## Ca₂Y₆Pd (space group C2/m)
ML-r2SCAN meta-GGA results
44 component of the elastic stiffness tensor in Voigt notation: 21.7 GPa